Surrogate-model predictions for real and hypothetical materials (not calculations).

InSnCsS4 [Imm2, no. 44] | ML-r2SCAN+rVV10 | c-axis hole mass mh,c: 3.9 m_0